Estimated by a model fitted to DFT

estimated HSE06 gives P substituting for Si immediately neighbouring Ge occupying one Si site in diamond cubic Si [Fd-3m] a binding energy (positive if they attract) (Fermi level at mid-gap) of -0.01 eV.
surrogate HSE06 gives a complex of C at an O site and C in place of one Sn atom in rutile SnO2 [P42/mnm] a stabilization energy of the pair in C_O(+2) + C_Sn(0) → C_O–C_Sn(+2) of 3.34 eV.
ML-HSE06 gives N on Se's site next to Re on W's site in bulk 2H-WSe2 a Fermi-level-dependent binding energy at mid-gap of 0.42 eV.
ML-HSE06 predicts that a complex of La replacing a Zr atom and a Na atom occupying a Zr site in monoclinic ZrO2 has a reaction energy gain for La_Zr(-1) + Na_Zr(-1) → La_Zr–Na_Zr(-2) of 0.53 eV.
surrogate HSE06 predicts that interstitial Li next to an O interstitial in monoclinic HfO2 has a stabilization energy of the pair in Li_i(+1) + O_i(-2) → Li_i–O_i(-1) of 0.98 eV.
ML-HSE06 predicts that Ca occupying one Y site paired with Sc on the Y sublattice at nearest-neighbour distance in cubic Y2O3 has a binding energy (positive if they attract) (Ca_Y(-1) + Sc_Y(-1) → Ca_Y–Sc_Y(-2)) of -0.17 eV.
ML-predicted HSE06 predicts that a complex of a N_O substitution and substitutional nitrogen on the oxygen sublattice in ceria (CeO2) [Fm-3m] has a binding energy associated with N_O(+1) + N_O(+2) → N_O–N_O(+3) of 2.73 eV.
ML-estimated HSE06 predicts that a complex of one O atom in an interstitial position and Ga at a site normally held by C at nearest-neighbour separation in diamond has a fixed-charge binding energy for Ga_C(+1) + O_i(0) → Ga_C–O_i(+1) of 2.71 eV.
ML-predicted HSE06 predicts that Se on O's site next to a vacancy of Ga in β-Ga2O3 [C2/m] has a charge-conserving binding energy for Se_O(0) + v_Ga(+1) → Se_O–v_Ga(+1) of 4.71 eV.
surrogate HSE06 gives the N_i defect as a nearest neighbour of Mn occupying one In site in bixbyite In2O3 a reaction energy gain for Mn_In(0) + N_i(+1) → Mn_In–N_i(+1) of 0.76 eV.
estimated HSE06 predicts that F on O's site next to Na on Zr's site in Hf0.5Zr0.5O2 in hafnia's polar orthorhombic form, with Hf and Zr in alternate (001) planes has a binding energy (positive if they attract) (Fermi level at the host's own trapped hole's level) of 0.37 eV.
ML-HSE06 gives a nearest-neighbor pair of P in place of one N atom and substitutional Na on the Ga sublattice in wurtzite GaN a binding energy for Na_Ga(-2) + P_N(0) → Na_Ga–P_N(-2) of -0.22 eV.
surrogate HSE06 predicts that interstitial Cl next to interstitial F in alpha-SnO has a binding energy with the Fermi level at the conduction band's bottom of 0.34 eV.
surrogate HSE06 gives a vacant Ti site with an interstitial Co atom as its nearest neighbour in rutile TiO2 [P42/mnm] a binding energy (positive if they attract) (v_Ti(0) + Co_i(+3) → v_Ti–Co_i(+3)) of 1.25 eV.
estimated HSE06 predicts that a complex of substitutional K on the Zn sublattice and a F_i interstitial in wurtzite ZnO [P63mc] has a binding energy (positive if they attract) (Fermi level at the conduction band's bottom) of 0.17 eV.
ML-estimated HSE06 predicts that the complex formed by a Si-on-C antisite defect and a vanadium interstitial in 4H-SiC has a binding energy (positive if they attract) (Si_C(0) + vanadium_i(0) → Si_C–vanadium_i(0)) of 0.64 eV.
ML-estimated HSE06 gives the Be_Ti substitutional defect paired with one C atom in place of a host Ti atom at nearest-neighbour distance in tetragonal SrTiO3 a fixed-charge binding energy for Be_Ti(0) + C_Ti(+1) → Be_Ti–C_Ti(+1) of 0.61 eV.
ML-predicted HSE06 gives one As atom in place of a host O atom and Fe substituting for Si side by side in low quartz (SiO2) a binding energy for all-neutral constituents of 3.11 eV.
ML-predicted HSE06 gives a complex of As at a N site and Re on the Si site in Si2N2O [Cmc21] a fixed-charge binding energy (q = +2) of 0.8 eV.
ML-estimated HSE06 gives the I_O-Sn_La pair in rhombohedral LaAlO3 [R-3c] a binding energy (positive if they attract) (I_O(+1) + Sn_La(+1) → I_O–Sn_La(+2)) of 0.54 eV.
ML-HSE06 gives the Mo vacancy and substitutional Zr on the Mo site on neighbouring sites in 2H-MoS2 a binding energy in the neutral charge state of 1.1 eV.
surrogate HSE06 gives Y at a site normally held by Cd next to the Mn-on-Cd substitution in zinc-blende CdTe a complex binding energy, Mn_Cd(0) + Y_Cd(+1) → Mn_Cd–Y_Cd(+1) of 0.13 eV.
surrogate HSE06 predicts that the N_i-Na_i complex in α-Al2O3 has a binding energy at E_F = the conduction band's bottom of 0.61 eV.
ML-estimated HSE06 predicts that Sb on Hf's site next to Se on O's site in HfSiO4 [I41/amd] has a fixed-charge binding energy for Sb_Hf(+1) + Se_O(+4) → Sb_Hf–Se_O(+5) of -1.43 eV.
surrogate HSE06 gives the F_As-In_Ga pair in zinc-blende GaAs a complex binding energy, F_As(0) + In_Ga(0) → F_As–In_Ga(0) of 0.62 eV.
estimated HSE06 predicts that the P_Si-Sn_Si complex in β-Si3N4 has a binding energy associated with P_Si(-3) + Sn_Si(-2) → P_Si–Sn_Si(-5) of -1.33 eV.
ML-HSE06 predicts that Sn on Al's site next to interstitial Mn in wurtzite AlN has a binding energy of the neutral pair of 0.87 eV.
ML-estimated HSE06 predicts that interstitial Mn as a nearest neighbour of the Ga_Ge substitutional defect in rutile GeO2 has a stabilization energy of the pair in Ga_Ge(-1) + Mn_i(+2) → Ga_Ge–Mn_i(+1) of 1.14 eV.